Values estimated by a neural network for known or invented materials

tetragonal Zr8CrNi15 in P4/mnc
functional: ML-r2SCAN meta-GGA
bulk modulus B: 164 GPa

Ta2O5(100)–Rh(001) interface
functional: ML-r²SCAN+rVV10 with HSE06 band edges
n-type Schottky barrier height: 1.4 eV

La2Ce2O7 in Fd-3m
functional: ML-r²SCAN+rVV10
static εr: 25

SrMoO3(110)–Cu(111) interface
functional: ML-r²SCAN+rVV10
remark: this method failed a lab check
work of separation W_sep: 1.5 J/m2

tetragonal CaZrN2 in P4/nmm, point defect Sr_Zr
functional: ML-HSE06 hybrid DFT
remark: further charges may be stable
(0/1-) defect level above the top of the valence band: 0.3 eV

monoclinic Cs2KBiCl6 in P21/c
functional: ML-HSE06 hybrid DFT
estimated E_gap: 5.0 eV

Na3Zn3Zr7NbN14 in R3
functional: ML-DFT (PBEsol)
bulk modulus B: 166 GPa

rhombohedral CrSn7O16 in R-3
functional: ML-r2SCAN meta-GGA
formation energy per atom: -1.8 eV per atom

GdIn3O6 in P21/c
functional: ML-r2SCAN meta-GGA
static εr: 21

hexagonal Sc3Ir2Zn3 (20-21) in P-62m
functional: ML-r2SCAN meta-GGA
surface energy per unit area: 1.4 J/m2

trigonal CaSn(OH)2S2 (01-12) in P-3m1
functional: ML-r2SCAN meta-GGA
ionisation energy: 5.6 eV

monoclinic ZnP2S6 in C2/c, point defect Co_Zn
functional: ML-r²SCAN with HSE06 band edges
remark: further charges may be stable
(0/1-) defect level above the top of the valence band: 2.2 eV

hexagonal CaAu2In3 in P6/mmm
functional: ML-r2SCAN meta-GGA
r2SCAN plasma frequency: 5.9 eV

amorphous Ge21Sb28Te28S23
functional: ML-HSE06 hybrid DFT
remark: a learned potential made the glass
estimated Eg excluding tail states: 1.5 eV

trigonal Y3Sb2Te in P-3m1, point defect V_Te^0, at the Te-rich extreme
functional: ML-r2SCAN meta-GGA
ΔEf: 4.2 eV

monoclinic SiTaN3 in Cc, absolute temperature 300 K
functional: ML-r2SCAN meta-GGA
κL (isotopically pure): 19 W/(m K)

Rh3Te2 in contact with Si(001), with interfacial Ge
functional: ML-r²SCAN with HSE06 band edges
remark: this method failed a lab check
n-type Schottky barrier height: 0.6 eV

orthorhombic MgHf2O5 in Cmcm, point defect F_O
functional: ML-r²SCAN with HSE06 band edges
remark: further charges may be stable
(1+/0) defect level above the top of the valence band: 5.6 eV

monoclinic Ca2ThHg2Sb4 in P21
functional: ML-HSE06 hybrid DFT
estimated E_gap: 0.5 eV

SrTi0.25Ge0.75O3/AgTa0.75Sb0.25O3 on KNb0.5Sb0.5O3(001)
functional: an ML model of a dielectric-dependent hybrid + SOC
remark: this method failed a lab check
conduction band offset ΔEc (positive if lower in SrTi0.25Ge0.75O3): -0.3 eV

cubic K4BeSn9As14 in I-43d
functional: ML-r²SCAN and r²SCAN+rVV10
static εr: 16

Ta2O5–GeO2–Ga2O3 glass (51.6 mol% Ta2O5, 43.8 mol% GeO2, 4.7 mol% Ga2O3)
functional: ML-r²SCAN+rVV10
remark: a learned potential made the glass
formation energy E_f: -2.6 eV per atom

Ga0.5In0.5As/Al0.6875In0.3125As heterojunction (substrate: GaP(001))
functional: ML-HSE06 + SOC
remark: this method failed a lab check
valence band offset ΔEv (positive if lower in In0.3125Al0.6875As): 0.4 eV

Ge40S35Te18Si7 glass
functional: ML-r²SCAN with HSE06's shift
remark: a learned potential made the glass; this method failed a lab check
estimated Tauc-plot optical bandgap: 0.8 eV

rhombohedral ZnBeTe2 (11-20) in R3m
functional: ML-r2SCAN meta-GGA
surface energy per unit area: 0.3 J/m2

orthorhombic LaY7Cu8Ag2Sn14 (021) in Cmcm
functional: ML-RPBE
E_ads of CH3 (RPBE): 0.6 eV

SiO2–CaO–TiO2–Al2O3 glass (61.4 mol% SiO2, 20.1 mol% CaO, 12.7 mol% TiO2, 5.8 mol% Al2O3)
functional: ML-r²SCAN with HSE06's shift
remark: a learned potential made the glass; this method failed a lab check
estimated Tauc-plot optical bandgap: 4.7 eV

Cu3NbS4(110) [P-43m]/TlBiS2(0001) [R-3m] junction
functional: ML-r²SCAN+rVV10 with HSE06 band edges
valence band offset ΔEv (positive if lower in TlBiS2): -0.6 eV

orthorhombic Sn3PbO8 in Immm, point defect V_Sn
functional: ML-r²SCAN with HSE06 band edges
remark: further charges may be stable
(0/1-) defect level above the top of the valence band: 1.7 eV

monolayer Bi2Te3 on an Ag(110) electrode
functional: ML-r²SCAN+rVV10
rigid work of separation: 0.8 J/m2

tetragonal Li2CuSbSe2S2 in I-42m
functional: ML-r2SCAN meta-GGA
hole effective mass: 1.3 m₀

triclinic Zn2InN (01-2) in P1
functional: ML-r2SCAN meta-GGA
E_vac − EF: 4.1 eV